interface of NaTaO3 with LaIn0.5Al0.5O3 on a (001) LaIn0.5Lu0.5O3 substrate | an ML model of a dielectric-dependent hybrid + spin-orbit coupling (remark: this method failed a lab check) | conduction band step from the first layer to the second layer 2.00 eV
NaTa0.25Sb0.75O3/LaGaO3 on SrZr0.5Sn0.5O3(001) | an ML model of a dielectric-dependent hybrid + spin-orbit coupling (remark: this method failed a lab check) | conduction band step from the first layer to the second layer 2.31 eV
interface of BaSnO3 with KSb0.25Nb0.75O3 on a (001) Ba0.5Pb0.5SnO3 substrate | an ML model of a dielectric-dependent hybrid + spin-orbit coupling (remark: this method failed a lab check) | conduction band step from the first layer to the second layer 0.21 eV
interface of Pb0.5Ba0.5HfO3 with CaSnO3 on a (001) K0.5Na0.5NbO3 substrate | an ML model of a dielectric-dependent hybrid + spin-orbit coupling (remark: this method failed a lab check) | conduction band step from the first layer to the second layer -0.11 eV
interface of β-In0.5Al1.5O3 with β-Ga1.25Al0.75O3 on a (001) β-Al0.5In0.25Ga1.25O3 substrate | an ML model of a dielectric-dependent hybrid + spin-orbit coupling (remark: this method failed a lab check) | conduction band step from the first layer to the second layer -0.22 eV
interface of KTaO3 with LaAlO3 on a (001) KTa0.25Sb0.75O3 substrate | an ML model of a dielectric-dependent hybrid + spin-orbit coupling (remark: this method failed a lab check) | conduction band step from the first layer to the second layer 1.76 eV
SrSnO3/La0.5Bi0.5ScO3 on SrZrO3(001) | an ML model of a dielectric-dependent hybrid + spin-orbit coupling (remark: this method failed a lab check) | conduction band step from the first layer to the second layer 1.04 eV
interface of PbTiO3 with LaGa0.5Al0.5O3 on a (001) SrSnO3 substrate | an ML model of a dielectric-dependent hybrid + spin-orbit coupling (remark: this method failed a lab check) | conduction band step from the first layer to the second layer 1.96 eV
interface of LaY0.75Al0.25O3 with NaSbO3 on a (001) BaSnO3 substrate | an ML model of a dielectric-dependent hybrid + spin-orbit coupling (remark: this method failed a lab check) | conduction band step from the first layer to the second layer -4.04 eV
interface of SrTiO3 with AgNbO3 on a (001) SrZr0.5Hf0.5O3 substrate | an ML model of a dielectric-dependent hybrid + spin-orbit coupling (remark: this method failed a lab check) | conduction band step from the first layer to the second layer -0.55 eV
interface of SrTiO3 with SrSnO3 on a (001) PbHf0.75Ti0.25O3 substrate | an ML model of a dielectric-dependent hybrid + spin-orbit coupling (remark: this method failed a lab check) | conduction band step from the first layer to the second layer -0.10 eV
interface of β-Ga2O3 with β-Ga1.5In0.5O3 on a (010) β-Al0.25In1.75O3 substrate | an ML model of a dielectric-dependent hybrid + spin-orbit coupling (remark: this method failed a lab check) | conduction band step from the first layer to the second layer -0.19 eV
K0.5Ag0.5TaO3/BiInO3 on BaSnO3(001) | an ML model of a dielectric-dependent hybrid + spin-orbit coupling (remark: this method failed a lab check) | conduction band step from the first layer to the second layer 0.45 eV
interface of KNbO3 with KNb0.5Ta0.5O3 on a (001) Ba0.5Sr0.5HfO3 substrate | an ML model of a dielectric-dependent hybrid + spin-orbit coupling (remark: this method failed a lab check) | conduction band step from the first layer to the second layer 0.24 eV
BiAl0.75Sc0.25O3/BaTiO3 on GdScO3(001) | an ML model of a dielectric-dependent hybrid + spin-orbit coupling (remark: this method failed a lab check) | conduction band step from the first layer to the second layer -0.41 eV
LaGa0.75Sc0.25O3/AgNb0.25Sb0.75O3 on SrTiO3(001) | an ML model of a dielectric-dependent hybrid + spin-orbit coupling (remark: this method failed a lab check) | conduction band step from the first layer to the second layer -3.79 eV
interface of Ba0.5Sr0.5Hf0.75Ti0.25O3 with Pb0.5Ba0.5SnO3 on a (001) Ba0.5Ca0.5HfO3 substrate | an ML model of a dielectric-dependent hybrid + spin-orbit coupling (remark: this method failed a lab check) | conduction band step from the first layer to the second layer -1.40 eV
interface of KNbO3 with Ba0.5Pb0.5Hf0.75Sn0.25O3 on a (001) SrHfO3 substrate | an ML model of a dielectric-dependent hybrid + spin-orbit coupling (remark: this method failed a lab check) | conduction band step from the first layer to the second layer 1.89 eV
interface of SrSnO3 with NaSbO3 on a (001) GdScO3 substrate | an ML model of a dielectric-dependent hybrid + spin-orbit coupling (remark: this method failed a lab check) | conduction band step from the first layer to the second layer -1.57 eV
NaNbO3/K0.5Na0.5TaO3 on BaSn0.25Ti0.75O3(001) | an ML model of a dielectric-dependent hybrid + spin-orbit coupling (remark: this method failed a lab check) | conduction band step from the first layer to the second layer 0.52 eV
interface of β-Al0.75In0.5Ga0.75O3 with β-Ga2O3 on a (010) β-AlIn0.5Ga0.5O3 substrate | an ML model of a dielectric-dependent hybrid + spin-orbit coupling (remark: this method failed a lab check) | conduction band step from the first layer to the second layer -0.02 eV
interface of KNb0.75Ta0.25O3 with BaSnO3 on a (001) SrHf0.75Sn0.25O3 substrate | an ML model of a dielectric-dependent hybrid + spin-orbit coupling (remark: this method failed a lab check) | conduction band step from the first layer to the second layer -0.14 eV
Y0.5Bi0.5Al0.25In0.75O3/Ca0.5Pb0.5Sn0.5Ti0.5O3 on PbSn0.5Ti0.5O3(001) | an ML model of a dielectric-dependent hybrid + spin-orbit coupling (remark: this method failed a lab check) | conduction band step from the first layer to the second layer -0.61 eV
BaSn0.25Ti0.75O3/Ca0.5Pb0.5Hf0.5Ti0.5O3 on KTaO3(001) | an ML model of a dielectric-dependent hybrid + spin-orbit coupling (remark: this method failed a lab check) | conduction band step from the first layer to the second layer 0.94 eV
interface of β-Ga0.5Al1.5O3 with β-Al0.25In0.25Ga1.5O3 on a (001) β-Al0.5Ga1.5O3 substrate | an ML model of a dielectric-dependent hybrid + spin-orbit coupling (remark: this method failed a lab check) | conduction band step from the first layer to the second layer -1.34 eV
SrZr0.5Ti0.5O3/CaHf0.75Ge0.25O3 on KTaO3(001) | an ML model of a dielectric-dependent hybrid + spin-orbit coupling (remark: this method failed a lab check) | conduction band step from the first layer to the second layer 1.73 eV
SrZrO3/KNbO3 on BaTiO3(001) | an ML model of a dielectric-dependent hybrid + spin-orbit coupling (remark: this method failed a lab check) | conduction band step from the first layer to the second layer -2.55 eV
KTaO3/PbHfO3 on LaScO3(001) | an ML model of a dielectric-dependent hybrid + spin-orbit coupling (remark: this method failed a lab check) | conduction band step from the first layer to the second layer 0.47 eV
interface of SrTi0.5Hf0.5O3 with SrTiO3 on a (001) SrZrO3 substrate | an ML model of a dielectric-dependent hybrid + spin-orbit coupling (remark: this method failed a lab check) | conduction band step from the first layer to the second layer -0.82 eV
SrZr0.25Hf0.75O3/SrZr0.25Sn0.75O3 on SrHf0.25Ti0.75O3(001) | an ML model of a dielectric-dependent hybrid + spin-orbit coupling (remark: this method failed a lab check) | conduction band step from the first layer to the second layer -0.78 eV
Sr0.5Pb0.5SnO3/K0.5Na0.5TaO3 on NdScO3(001) | an ML model of a dielectric-dependent hybrid + spin-orbit coupling (remark: this method failed a lab check) | conduction band step from the first layer to the second layer -0.12 eV
AgNbO3/SrZrO3 on NaTaO3(001) | an ML model of a dielectric-dependent hybrid + spin-orbit coupling (remark: this method failed a lab check) | conduction band step from the first layer to the second layer 2.43 eV